Estimated by a model fitted to DFT

Task: estimate the ML-predicted DFT-HSE06 result for Ta on Hf's site next to interstitial K in monoclinic HfO2 (P21/c) (remark: shallow levels aren't counted).
Answer: transition level below conduction band (+2/+1) 1.43 eV

Task: estimate the estimated DFT-HSE06 result for the H-As pair (Hᵢ–As_N) in β-Si₃N₄ (P6₃/m, no. 176) (remark: shallow levels aren't counted).
Answer: transition level below conduction band (+1/-1) 2.51 eV

Task: estimate the ML-DFT-HSE06 result for the Sb-Lu pair (Sb_Mo–Lu_Mo) in molybdenite (MoS₂) (P6₃/mmc, no. 194) (remark: shallow levels aren't counted).
Answer: transition level below conduction band (-1/-2) 1.11 eV

Q: What does surrogate DFT-HSE06 give for the Ga-As pair (Ga_Al–As_O) in θ-Al₂O₃ (remark: shallow levels aren't counted)?
A: The transition level below conduction band (+2/+1) is 5.28 eV.

Task: estimate the surrogate DFT-HSE06 result for the Ta-Nb pair (Ta_Ga–Nb_Ga) in wurtzite GaN (remark: shallow levels aren't counted).
Answer: transition level below conduction band (+4/+3) 2.06 eV

Q: What does ML-estimated DFT-HSE06 give for the Nb-Ga pair (Nb_Zn–Ga_Zn) in monoclinic ZnGaInO₄ (P2/m, no. 10) (compositionally ordered alloy) (remark: shallow levels aren't counted)?
A: The transition level below conduction band (+4/+3) is 1.12 eV.